Estimates from a network trained on simulations for real and hypothetical materials (not first-principles results)

According to ML-r²SCAN, Fe<sub>4</sub>Ni<sub>3</sub>Pd<sub>9</sub>Si<sub>4</sub> (R3) has a resistivity–mean free path product (ρλ) of 19.1 ×10⁻¹⁶ Ω m².
According to ML-r²SCAN, the magnesium molybdenum oxide MgMo<sub>2</sub>O<sub>6</sub> (P321) has a resistivity–mean free path product (ρλ) of 68 ×10⁻¹⁶ Ω m².
At the ML-r²SCAN level, the V-Mo-Co compound VMoCo<sub>4</sub> (Pbca) shows a resistivity–mean free path product (ρλ) of 15.2 ×10⁻¹⁶ Ω m².
According to ML-r²SCAN, the Pd-Au-In compound Pd<sub>2</sub>AuIn<sub>2</sub> (P4/mbm) has a resistivity–mean free path product (ρλ) of 12.6 ×10⁻¹⁶ Ω m².
At the ML-r²SCAN level, the lithium telluride LiTe<sub>2</sub> (Pa-3) shows a resistivity–mean free path product (ρλ) of 26.3 ×10⁻¹⁶ Ω m².
At the ML-r²SCAN level, Sc4NSe3 (Pmmm) shows a resistivity–mean free path product (ρλ) of 18.8 ×10⁻¹⁶ Ω m².
According to ML-r²SCAN, the cobalt gallium arsenide Co<sub>5</sub>Ga<sub>4</sub>As<sub>2</sub> (R-3m) has a resistivity–mean free path product (ρλ) of 19.5 ×10⁻¹⁶ Ω m².
At the ML-r²SCAN level, the yttrium zirconium molybdenum nitride Y<sub>2</sub>Zr<sub>3</sub>Mo<sub>2</sub>N<sub>7</sub> (R-3m) shows a resistivity–mean free path product (ρλ) of 20.2 ×10⁻¹⁶ Ω m².
According to ML-r²SCAN, the iron nickel silicide Fe<sub>3</sub>Ni<sub>3</sub>Si<sub>2</sub> (Pmmm) has a resistivity–mean free path product (ρλ) of 21.5 ×10⁻¹⁶ Ω m².
According to ML-r²SCAN, La<sub>2</sub>O<sub>2</sub>Sc<sub>4</sub>Si<sub>3</sub> (I4/mmm) has a resistivity–mean free path product (ρλ) of 38.2 ×10⁻¹⁶ Ω m².
According to ML-r²SCAN, the Pd-Mg-Tl compound PdMg<sub>2</sub>Tl (Fm-3m) has a resistivity–mean free path product (ρλ) of 10.9 ×10⁻¹⁶ Ω m².
At the ML-r²SCAN+rVV10 level, La<sub>4</sub>STe<sub>2</sub>Zn (P2/m) shows a resistivity–mean free path product (ρλ) of 39.4 ×10⁻¹⁶ Ω m².
According to ML-r²SCAN, the silver nickel silicide Ag<sub>2</sub>NiSi (P3m1) has a resistivity–mean free path product (ρλ) of 10.5 ×10⁻¹⁶ Ω m².
According to ML-r²SCAN, the niobium indium carbide Nb<sub>4</sub>InC<sub>2</sub> (R-3m) has a resistivity–mean free path product (ρλ) of 18.0 ×10⁻¹⁶ Ω m².
According to ML-r²SCAN, the La-V-Ir compound La<sub>8</sub>V<sub>2</sub>Ir<sub>3</sub> (C2/m) has a resistivity–mean free path product (ρλ) of 36.1 ×10⁻¹⁶ Ω m².
At the ML-r²SCAN level, the strontium magnesium zinc germanide SrMg<sub>2</sub>ZnGe (C2/c) shows a resistivity–mean free path product (ρλ) of 24.4 ×10⁻¹⁶ Ω m².